Estimates from a network trained on simulations for known or invented materials:

With ML-r2SCAN+rVV10 with HSE06 band edges, we obtain for SrTiO3(100) (Pm-3m)/Ba4Sb2O(001) (I4/mmm) a valence band offset of SrTiO3 with respect to Ba4Sb2O of -3.4 eV. With ML-r2SCAN+rVV10 with HSE06 band edges, we obtain for Pbam Ca2SnO4(010) on Fd-3m Ge(100) a valence band offset of Ca2SnO4 with respect to Ge of -3.4 eV. With ML-r2SCAN+rVV10 with HSE06 band edges, we obtain for BiO2(100) (C2/c)/MgAs4(100) (P41212) a valence band offset of BiO2 with respect to MgAs4 of -1.6 eV. With ML-r2SCAN+rVV10 with HSE06 band edges, we obtain for Bi2S3(100) (Pnma)/BN(0001) (P63/mmc) a valence band offset of Bi2S3 with respect to BN of 0.7 eV. With ML-r2SCAN+rVV10 with HSE06 band edges, we obtain for CaF2(111) (Fm-3m)/ZnWO4(111) (P2/c) a valence band offset of CaF2 with respect to ZnWO4 of -2.0 eV. With ML-r2SCAN+rVV10 with HSE06 band edges, we obtain for P63/m LaBr3(10-10) on Fd-3m Si(110) a valence band offset of LaBr3 with respect to Si of -2.4 eV. Calculations on I-42m Cu2CdSiTe4(103) on Pnma CaZrO3(100), fit 2 with ML-r2SCAN+rVV10 with HSE06 band edges yield a valence band offset of Cu2CdSiTe4 with respect to CaZrO3 of 3.2 eV. With ML-r2SCAN+rVV10 with HSE06 band edges, we obtain for R-3m Ge4As2Te7(0001) on Fm-3m Rb2Te(110) a valence band offset of Ge4As2Te7 with respect to Rb2Te of 0.6 eV. With ML-r2SCAN+rVV10 with HSE06 band edges, we obtain for Bi2Te3(0001) (R-3m)/KPrS2(0001) (R-3m) (remark: 4f levels left out) a valence band offset of Bi2Te3 with respect to KPrS2 of -0.8 eV. With ML-r2SCAN+rVV10 with HSE06 band edges, we obtain for ZnF2(100) (P42/mnm)/LaCuO2(01-12) (R-3m) a valence band offset of ZnF2 with respect to LaCuO2 of -3.3 eV. With ML-r2SCAN+rVV10 with HSE06 band edges, we obtain for K2SiF6(111) (Fm-3m)/BaSnO3(100) (Pm-3m) a valence band offset of K2SiF6 with respect to BaSnO3 of -4.0 eV. With ML-r2SCAN+rVV10 with HSE06 band edges, we obtain for R-3m RbLaS2(10-14) on P-4m2 AlInP2(100) [zincblende (110)] a valence band offset of RbLaS2 with respect to AlInP2 of -1.1 eV. Calculations on Ba5Nb4O15(0001) (P-3m1)/BiNbO4(010) (Pnna) with ML-r2SCAN+rVV10 with HSE06 band edges yield a valence band offset of Ba5Nb4O15 with respect to BiNbO4 of -0.4 eV. With ML-r2SCAN+rVV10 with HSE06 band edges, we obtain for R-3m KLaO2(0001) on F-43m InP(110) a valence band offset of KLaO2 with respect to InP of 0.9 eV. With ML-r2SCAN+rVV10 with HSE06 band edges, we obtain for BiOF(001) (P4/nmm)/AgAlTe2(110) (I-42d) a valence band offset of BiOF with respect to AgAlTe2 of -3.1 eV. Calculations on P4/nmm SmSF(001) on Pm-3m BaSnO3(100), fit 3 with ML-r2SCAN+rVV10 with HSE06 band edges (remark: 4f levels left out) yield a valence band offset of SmSF with respect to BaSnO3 of 0.7 eV. Calculations on AlP(111)A (F-43m)/Te2O5(001) (P21), lattice match 3 with ML-r2SCAN+rVV10 with HSE06 band edges yield a valence band offset of AlP with respect to Te2O5 of 1.8 eV. Calculations on Bi2O2Te(112) (I4/mmm)/Ge(111) (Fd-3m) with ML-r2SCAN+rVV10 with HSE06 band edges yield a valence band offset of Bi2O2Te with respect to Ge of -0.6 eV. With ML-r2SCAN+rVV10 with HSE06 band edges, we obtain for Pnma GeSe(100) on P42/mnm SnO2(110) a valence band offset of GeSe with respect to SnO2 of 3.0 eV. Calculations on KTbS2(0001) (R-3m)/Ca2Si(100) (Pnma) with ML-r2SCAN+rVV10 with HSE06 band edges (remark: 4f levels left out) yield a valence band offset of KTbS2 with respect to Ca2Si of -2.9 eV. Calculations on Pnma SrY2O4(001) on F-43m BN(110) with ML-r2SCAN+rVV10 with HSE06 band edges yield a valence band offset of SrY2O4 with respect to BN of -0.7 eV. With ML-r2SCAN+rVV10 with HSE06 band edges, we obtain for AlAs(110) (F-43m)/CaTiO3(001) (Pnma) a valence band offset of AlAs with respect to CaTiO3 of 3.6 eV. With ML-r2SCAN+rVV10 with HSE06 band edges, we obtain for P4/nmm PrOI(001) on Pnma PbBr2(100) (remark: 4f levels left out) a valence band offset of PrOI with respect to PbBr2 of 0.9 eV. Calculations on GdGaO3(110) (Pnma)/AlN(10-10) (P63mc) with ML-r2SCAN+rVV10 with HSE06 band edges (remark: 4f levels left out) yield a valence band offset of GdGaO3 with respect to AlN of -1.4 eV.